Machine-learning estimates, not calculations

Within estimated r2SCAN+rVV10, MgAl2Se4 (0001) [R-3m]/MgF2 (100) [P4_2/mnm] is found to have a work of separation of 0.2 J/m2.
Hf (0001) [P6_3/mmc]/Nb (111) [Im-3m] was studied in estimated r2SCAN+rVV10, where its work of separation equals 3.9 J/m2.
PdCu3 (110) [Pm-3m]/HoMg (100) [Pm-3m] was studied in estimated r2SCAN+rVV10, where its work of separation equals 3.4 J/m2.
Ga2AsP (100) [P-4m2] [zincblende (110)]/SiO2 (100) [P4_12_12] was studied in estimated r2SCAN+rVV10, where its work of separation equals 1.6 J/m2.
Within estimated r2SCAN+rVV10, Pnma Co2Si(001) on P21/m Pt6Si5(001) is found to have a work of separation of 3.6 J/m2.
Within estimated r2SCAN+rVV10, Pt (100) [Fm-3m]/NdPt2 (111) [Fd-3m] is found to have a work of separation of 4.6 J/m2.
PtSn2 (111) [Fm-3m]/FeBO3 (0001) [R-3c] was studied in estimated r2SCAN+rVV10 (remark: this method failed a lab check: work of separation), where its work of separation equals 1.1 J/m2.
Within estimated r2SCAN+rVV10, ZrSe2 (0001) [P-3m1]/As2S3 (010) [P2_1/c] is found to have a work of separation of 0.2 J/m2.
Within estimated r2SCAN+rVV10, RuO2 (100) [P4_2/mnm]/SrS (100) [Fm-3m] (remark: this method failed a lab check: work of separation) is found to have a work of separation of 0.7 J/m2.
SrGa4 (101) [I4/mmm]/PaAs (100) [Fm-3m] was studied in estimated r2SCAN+rVV10, where its work of separation equals 1.4 J/m2.
Within estimated r2SCAN+rVV10, P-6m2 TaN(10-10) on Fm-3m Na2Te(110) (remark: this method failed a lab check: work of separation) is found to have a work of separation of 0.4 J/m2.
V2C (010) [Pbcn]/CaCO3 (0001) [R-3c] was studied in estimated r2SCAN+rVV10 (remark: this method failed a lab check: work of separation), where its work of separation equals 1.4 J/m2.
Nb6C5 (110) [C2/m]/Ba2ZnSb2 (110) [Ibam] was studied in estimated r2SCAN+rVV10 (remark: this method failed a lab check: work of separation), where its work of separation equals 1.5 J/m2.
Within estimated r2SCAN+rVV10, Ta2C (0001) [P-3m1]/Ra (100) [Im-3m] is found to have a work of separation of 1.4 J/m2.
Within estimated r2SCAN+rVV10, Fd-3m ZnCr2O4(100) on Pm-3m RbAu(100) is found to have a work of separation of 1.8 J/m2.
Within estimated r2SCAN+rVV10, ZrS2 (0001) [P-3m1]/ZrCoBi (100) [F-43m] is found to have a work of separation of 1.3 J/m2.
BP (110) [F-43m]/AlSb (110) [F-43m] was studied in estimated r2SCAN+rVV10, where its work of separation equals 1.5 J/m2.
LaPb3 (100) [Pm-3m]/NiGe (001) [Pnma] was studied in estimated r2SCAN+rVV10, where its work of separation equals 2 J/m2.
Within estimated r2SCAN+rVV10, I4/mmm Ba3In2O6(001) on P-6m2 InSe(0001) is found to have a work of separation of 0.3 J/m2.
Within estimated r2SCAN+rVV10, FeNi (101) [P4/mmm]/BaS (100) [Fm-3m] (remark: this method failed a lab check: work of separation) is found to have a work of separation of 1.1 J/m2.
TiAl (101) [P4/mmm]/MoB (001) [I4_1/amd] was studied in estimated r2SCAN+rVV10, where its work of separation equals 4.3 J/m2.
Ti3AlC (100) [Pm-3m]/Si (100) [Fd-3m] was studied in estimated r2SCAN+rVV10 (remark: this method failed a lab check: work of separation), where its work of separation equals 2.7 J/m2.
Within estimated r2SCAN+rVV10, baddeleyite-type ZrO2 (−111) covered by Ga (010) (remark: this method failed a lab check: a work of adhesion's change between two substrates) is found to have a work of separation of 0.9 J/m2.
Within estimated r2SCAN+rVV10, TiB2 (10-11) [P6/mmm]/FeSi (110) [P2_13] (remark: this method failed a lab check: work of separation) is found to have a work of separation of 3.3 J/m2.